Estimates for ideal, clean interfaces

Calculations on Sb(0001) on LaB6(111) (calcium hexaboride structure) with ML-predicted r2SCAN+rVV10 (remark: this method has passed no lab check, and failed one on pairs that react) yield a work of separation of 0.54 J/m².
Calculations on Ag(111) on B-ended ZrB2(0001) (aluminium diboride structure) with ML-predicted r2SCAN+rVV10 (remark: this method has passed no lab check, and failed one on pairs that react) yield a work of separation of 2.91 J/m².
Calculations on the Sn(100)/Ba3Nb2O8(01-12) interface with ML-predicted r2SCAN+rVV10 (remark: this method failed a lab check: work of separation) yield a work of separation of 0.53 J/m².
Calculations on the Pt(100)/tetragonal HfO2(100) interface with ML-predicted r2SCAN+rVV10 (remark: this method failed a lab check: work of separation) yield a work of separation of 1.53 J/m².
With ML-predicted r2SCAN+rVV10, we obtain for the anti-CdI2-structured Ta2C(0001)/Sr(001) interface (remark: this method has passed no lab check, and failed one on pairs that react) a work of separation of 1.87 J/m².
With ML-predicted r2SCAN+rVV10, we obtain for the Ni3Se2(01-12)/GaSb(110) interface (remark: this method failed a lab check: work of separation) a work of separation of 1.21 J/m².
Calculations on the VB(010)/AlF3(01-12) interface with ML-predicted r2SCAN+rVV10 (remark: this method failed a lab check: work of separation) yield a work of separation of 0.84 J/m².
With ML-predicted r2SCAN+rVV10, we obtain for P63mc AlN(11-20) on R-3 MgTiO3(01-12) a work of separation of 3.18 J/m².
With ML-predicted r2SCAN+rVV10, we obtain for the TiGe2(111)/hexagonal Co(0001) interface a work of separation of 2.92 J/m².
With ML-predicted r2SCAN+rVV10, we obtain for the Ni(110)/MnTiO3(0001) interface (remark: this method failed a lab check: work of separation) a work of separation of 1.56 J/m².
Calculations on Co(0001) on IrSi(011) (MnP structure) with ML-predicted r2SCAN+rVV10 (remark: this method has passed no lab check, and failed one on pairs that react) yield a work of separation of 3.52 J/m².
Calculations on the CrSi2(10-10)/CaSe(100) interface with ML-predicted r2SCAN+rVV10 yield a work of separation of 1.26 J/m².